At the ML-r²SCAN level, Li2SnS3 (space group C2/m) shows an electronic permittivity of 6.07.
According to ML-r2SCAN+rVV10, Zn(0001) on IrO2(110) (rutile structure) (remark: this method failed a lab check) has a work of separation of 2.14 J/m².
At the ML-r²SCAN level, the Nb3Ga2/6H-SiC (000-1) interface shows an interface energy of 2.22 J/m².
At the ML-r²SCAN level, LaFeNiGe2 (space group I-4m2) shows a bulk modulus of 100 GPa.
According to ML-r²SCAN, the (101) surface of SrGe2Si2 (space group I4/mmm) has a surface energy of 0.55 J/m².
At the ML-r²SCAN level, the (11-20) surface of Rh3Sb2 (space group P-3m1) shows a work function of 4.68 eV.
According to ML-HSE06, substitutional manganese on the scandium site (MnSc) in Sc2(CN2)3 (space group R-3c) (remark: further charges may be stable) has a transition level above valence band (0/-1) of 1.73 eV.
According to ML-r2SCAN+rVV10, CaYAgTe3 (space group C2/m) has a hole mass of 0.41 m_e.
At the ML-r²SCAN level, Ti3PtC2 (space group P-1) shows a phonon-limited resistivity at 300 K of 48 μΩ cm.
At the ML-r²SCAN level, YRhWO6 (space group Pna21) (temperature: 300) shows a mean lattice thermal conductivity with one isotope of each element at 300 K by the Boltzmann equation in r2SCAN of 8.4 W/(m K).
According to ML-DD-RSH-CAM, a hydrogen interstitial (H(i)) in Ag2W2O7 (space group P-1) (remark: further charges may be stable) has a transition level above valence band (+1/0) of 2.85 eV.
According to ML-HSE06 + spin-orbit coupling, the In0.5625Al0.1875Ga0.25As/InxAl1−xAs (x = 0.625) heterojunction, coherently strained to (001)-oriented AlSb (remark: this method failed a lab check) has a hole barrier from the first layer into the second of 0.11 eV.
At the ML-r²SCAN level, ThB6 (space group Pm-3m) shows a plasma frequency of 6.73 eV.
According to ML-r²SCAN, the CaMg2/InP (001) interface has an interface energy of -1.12 J/m².
At the ML-r2SCAN+rVV10 with HSE06 band edges level, the monoclinic Nb2O5 (100)/cubic MgAl2O4 (100) heterojunction shows a valence offset (film less substrate) of 0.66 eV.
At the ML model of a learned potential level, a-S-Si-Se-Al (25 at.% Si, 13 at.% Se and 12 at.% Al, balance S) shows a density of 2.15 g/cm³.
According to ML-r²SCAN, the (01-12) surface of V4CuO2 (space group R-3m) has a work function of 3.62 eV.
At the ML-r²SCAN level, the (101) face of ZrCuAu2 (space group Pmmn) shows a work function of 4.69 eV.
At the ML-r2SCAN, quasi-harmonic to first order level, YTi3N4 (space group Cmmm) shows a mean linear thermal expansion at 300 K by r2SCAN of 8.5 10⁻⁶/K.
According to ML-r²SCAN, La4Hf2Zr2S2O3 (space group I4/mmm) has a plasma frequency of 3.11 eV.
At the ML-r²SCAN level, a dilute Mn impurity in Co (space group P4_132) shows a heat of solution from its element of 0.11 eV.
At the ML-r2SCAN+rVV10 with HSE06 band edges level, Rh (111) bonded to rock salt-type ScN (001) shows an electron barrier of 0.10 eV.
At the ML-r2SCAN+rVV10 level, CuIn3P2Se2 (space group C2/m) shows a mean lattice thermal conductivity with one isotope of each element at 300 K by the Boltzmann equation in r2SCAN of 6.8 W/(m K).
According to ML-PBEsol, a neutral nitrogen-site vacancy (VN) in Eu4Ti13N21 (space group C2/m) (nitrogen-rich environment) has a formation energy of 0.00 eV.
At the ML-r2SCAN and r2SCAN+rVV10 level, AgAlSeS (space group I2_12_12_1) shows an electronic permittivity of 5.67.
According to ML-r2SCAN+rVV10, bilayer Lu2S2O (remark: this method failed a lab check) has a work of separation of 0.370 J/m².
According to ML-r²SCAN, Nb2VN3 (space group P-62m) has a shear modulus of 222 GPa.
According to ML-DD-RSH-CAM with spin-orbit coupling, Sr3W2O9 (space group P63/mmc) has a predicted band gap of 5.80 eV.
According to ML-r²SCAN, Cu3GeSeSO2 (space group P31m) has a formation energy of -0.63 eV per atom.
According to ML-r²SCAN, ZrZn2Ni3Bi3 (space group F-43m) has a bulk modulus of 100 GPa.
At the ML model of a dielectric-dependent hybrid + spin-orbit coupling level, the NaSbO3/LaScO3 heterojunction, coherently strained to (001)-oriented KTaO3 (remark: this method failed a lab check) shows a hole barrier from the first layer into the second of -0.65 eV.
According to ML-HSE06, Gd24O32(BO4)(BO3) (space group R3) has a predicted band gap of 5.15 eV.